Estimates from a network trained on simulations for materials that may not exist (not calculations).

Calculations on the β-In₀.₂₅Ga₁.₇₅O₃/β-Al₀.₇₅In₀.₅Ga₀.₇₅O₃ heterojunction on a (001) β-Al₁.₂₅Ga₀.₇₅O₃ substrate with an ML model of a dielectric-dependent hybrid + spin-orbit coupling (remark: this method failed a lab check) yield a valence band discontinuity ΔE_v (positive if higher in the first layer) of -0.13 eV.
With ML-r2SCAN+rVV10, we obtain for Rb₄S₈Sc₃Y (R3̄m) (300 K) a phonon thermal conductivity of the isotopically pure crystal of 3.2 W m-1 K-1.
Calculations on amorphous titanium aluminum strontium oxide (Al/(Ti+Al+Sr) = 0.37, Sr/(Ti+Al+Sr) = 0.23) with ML-r2SCAN+rVV10 (remark: a learned potential made the glass) yield a ρ of 3.71 g/cm3.
With ML-r²SCAN, we obtain for CuZn₃Zr₃ (Imm2) a ΔH_f of -0.24 eV/atom.
Calculations on the 1L-TiS₃/ZrSiS interface with ML-r2SCAN+rVV10 yield a work of separation without relaxation of 0.33 J/m2.
With ML-r2SCAN with HSE06 band edges, we obtain for a Siᵢ center in magnesium silicon nitride (Pbca) (remark: further charges may be stable) an E(-/0) - E_VBM of 3.59 eV.
With ML-r²SCAN, we obtain for TaV2 on BeTe(001) an interfacial energy of 0.91 J/m2.
Calculations on crystalline HfBa on an a-ZrO₂ substrate with ML-r²SCAN (remark: a learned potential made the glass) yield an ideal work of separation with unrelaxed surfaces of 3.33 J/m2.
Calculations on GeSe₂Y₃ (2 1 0) (Fm3̄m) with ML-r²SCAN yield a work function Φ of 2.99 eV.
Calculations on GaKSn (Cmcm) with ML-r²SCAN yield a ΔH_f of -0.22 eV/atom.
With ML-r2SCAN+rVV10 with HSE06 band edges, we obtain for the 1L-MoSi₂N₄/AuAl₂(111) interface (remark: this method failed a lab check) an n-type Schottky barrier of 0.35 eV.
Calculations on 2L-AgTeBr with ML-r2SCAN+rVV10 (remark: this method failed a lab check) yield a separation energy per unit area of 0.312 J/m2.
With ML-r2SCAN+rVV10, we obtain for Y₄C₅(100)/Y₃Al₅O₁₂(110) (remark: this method failed a lab check) a work of separation per unit area of 1.99 J/m2.
With ML-r²SCAN, we obtain for GaSi₈Ta₅ (P6₃/mcm) a ρ(300 K) of 49 μΩ·cm.
Calculations on AgB₂O₁₆S₄ (P1̄) with ML-r²SCAN (remark: without LO-TO splitting) yield an ω_max(Γ) of 1418 cm⁻¹.
Calculations on the (20-1) surface of GaMoO4 (C2/m) (from the bulk band edges) with ML-r2SCAN+U yield an E_vac − E_VBM of 7.32 eV.